Neural-network predictions for materials that may not exist:

ML-DFT-r2SCAN run on amorphous 82.4ZnO·17.6La₂O₃ (remark: a learned potential made the glass) finished: static k value = 17
ML-DFT-r2SCAN run on amorphous 65.4HfO₂·13.6Al₂O₃·9.9La₂O₃·11.1ZrO₂ (remark: a learned potential made the glass) finished: static k value = 19
ML-DFT-r2SCAN run on amorphous B₀.₅₅Al₀.₃₇Li₀.₀₈O₀.₅₆₈N₀.₅₆₈ (remark: a learned potential made the glass) finished: static k value = 6.9
ML-DFT-r2SCAN run on amorphous 73B₂O₃·23P₂O₅·4La₂O₃ (remark: a learned potential made the glass) finished: static k value = 4.5
ML-DFT-r2SCAN run on amorphous As28Ge18Sb3Te51 (remark: a learned potential made the glass) finished: static k value = 23
ML-DFT-r2SCAN run on amorphous C64Al29Sr7 oxide (remark: a learned potential made the glass) finished: static k value = 5.5
ML-DFT-r2SCAN run on amorphous La41Ti32Al27 oxide (remark: a learned potential made the glass) finished: static k value = 20
ML-DFT-r2SCAN run on amorphous Si₀.₅₄Hf₀.₃₃Zr₀.₁₃O₁.₂₆₃N₀.₄₉₁ (remark: a learned potential made the glass) finished: static k value = 12
ML-DFT-r2SCAN run on amorphous Bi71Al17Si12 oxide (remark: a learned potential made the glass) finished: static k value = 20
ML-DFT-r2SCAN run on amorphous 73.9Al₂O₃·26.1SrO (remark: a learned potential made the glass) finished: static k value = 9
ML-DFT-r2SCAN run on amorphous Al33Si33Ti29P5 oxide (remark: a learned potential made the glass) finished: static k value = 8
ML-DFT-r2SCAN run on amorphous Ge33Te58Se9 (remark: a learned potential made the glass) finished: static k value = 24
ML-DFT-r2SCAN run on amorphous 37.2Ta₂O₅·28.1Al₂O₃·34.7HfO₂ (remark: a learned potential made the glass) finished: static k value = 15
ML-DFT-r2SCAN run on amorphous 67.8SiO₂·13Y₂O₃·19.2CaO (remark: a learned potential made the glass) finished: static k value = 8
ML-DFT-r2SCAN run on amorphous 51.8SnO₂·30.6ZnO·9.4In₂O₃·8.2Ta₂O₅ (remark: a learned potential made the glass) finished: static k value = 16
ML-DFT-r2SCAN run on amorphous Zr₂₀Te₄₄S₃₆ (remark: a learned potential made the glass) finished: static k value = 23
ML-DFT-r2SCAN run on amorphous Ge₇Te₉₃ (remark: a learned potential made the glass) finished: static k value = 37
ML-DFT-r2SCAN run on amorphous 28.2Al₂O₃·41TiO₂·30.8HfO₂ (remark: a learned potential made the glass) finished: static k value = 17
ML-DFT-r2SCAN run on amorphous As96Co4 oxide (remark: a learned potential made the glass) finished: static k value = 9
ML-DFT-r2SCAN run on amorphous Si₀.₈Zr₀.₁₃Hf₀.₀₇O₀.₅₁₁N₀.₉₉₂ (remark: a learned potential made the glass) finished: static k value = 10
ML-DFT-r2SCAN run on amorphous 55Ga₂O₃·27.9ZnO·17.1GeO₂ (remark: a learned potential made the glass) finished: static k value = 11
ML-DFT-r2SCAN run on amorphous Bi92Ti8 oxide (remark: a learned potential made the glass) finished: static k value = 26
ML-DFT-r2SCAN run on amorphous 47.3ZrO₂·22.6MgO·22.6SiO₂·7.5Y₂O₃ (remark: a learned potential made the glass) finished: static k value = 16